Rough figures, taken from calculations and perturbed at random

monoclinic HfO₂ [No. 14], complex formed by a Sn-on-Hf substitution and a Sn-on-Hf substitution; approximate HSE; binding energy (positive if they attract) (Sn_Hf(0) + Sn_Hf(0) → Sn_Hf–Sn_Hf(0)): 0.37 eV
GaN, complex formed by a Fe-on-Ga substitution and a Cd-on-Ga substitution; approximate HSE; binding energy (positive if they attract) (Cd_Ga(+1) + Fe_Ga(0) → Cd_Ga–Fe_Ga(+1)): 0.6 eV
Al₂O₃ [No. 167], migration of the Ga interstitial, corundum, charge state +1; approximate r²SCAN; migration barrier (in all three dimensions): 1.13 eV
Ga₂O₃ [No. 12], diffusion of Ga-site In via Ga vacancies, β-phase, charge state -3; approximate HSE (remark: The r2SCAN search in the smaller supercell gave a path whose top lies 0.4 eV above this path's highest saddle in that same cell); migration barrier (along [0 1 0]): 1.98 eV